Estimates, from a fitted model

For each compound: ML-estimated longitudinal sound velocity [km/s]; ML-estimated formation energy [eV atom⁻¹]; ML-estimated highest phonon frequency [cm⁻¹]
MgEu2Sb2: 3.5, -1.1, 210
BaB2C2: 7.2, -0.36, 1300
Ir0.95Co0.05O2: 6.0, -0.9, 780
VGe2: 6.0, -0.17, 290
SnGeSe3: 2.7, -0.38, 300
Na5GeSb3: 3.2, -0.42, 250
DyYPt: 3.5, -1.0, 180
Ge3B2O9: 5.7, -2.2, 1200
Zn0.95Hg0.05Te: 3.7, -0.56, 190
ZrMoNb: 5.2, -0.11, 280
Cu0.11Ag0.89InSe2: 3.5, -0.47, 220
AgIn5SrAs5P: 3.9, -0.41, 290
MoMgSrBaP4: 4.8, -0.9, 450
KHSe (space group P21/m): 3.0, -0.8, 2400
orthorhombic Cu2Ga0.2Ge0.8Se3 (space group #44): 3.7, -0.33, 290
Cu3.01Sb0.89As0.12Se3.94Te0.04: 3.9, -0.21, 230